Estimates from a network trained on simulations for materials that may not exist (not simulated directly)

With ML-r2SCAN, we obtain for Gd5Sb2O12 (C2/m) an αV/3 at 300 K of 7 ×10⁻⁶ K⁻¹.
With ML-r²SCAN, quasi-harmonic to first order, we obtain for Sc2NiOs3 (R-3m) a r²SCAN orientation-averaged coefficient of linear thermal expansion at 300 K of 7 ×10⁻⁶ K⁻¹.
Calculations on FeNi3 (Pm-3m) with ML-r2SCAN yield an αV/3 at 300 K of 11 ×10⁻⁶ K⁻¹.
Calculations on LiNiNbO4 (P4_122) with ML-r²SCAN, quasi-harmonic to first order yield a r²SCAN orientation-averaged coefficient of linear thermal expansion at 300 K of 10 ×10⁻⁶ K⁻¹.
With ML-r²SCAN, quasi-harmonic to first order, we obtain for VB (Cmcm) a r²SCAN orientation-averaged coefficient of linear thermal expansion at 300 K of 5 ×10⁻⁶ K⁻¹.
Calculations on CaNi2 (P6/mmm) with ML-r2SCAN yield an αV/3 at 300 K of 13 ×10⁻⁶ K⁻¹.
With ML-r²SCAN, quasi-harmonic to first order, we obtain for P4ON6 (Pnnm) a r²SCAN orientation-averaged coefficient of linear thermal expansion at 300 K of 2 ×10⁻⁶ K⁻¹.
Calculations on KLa4In2N3 (P2_1/m) with ML-r²SCAN, quasi-harmonic to first order yield a r²SCAN orientation-averaged coefficient of linear thermal expansion at 300 K of 13 ×10⁻⁶ K⁻¹.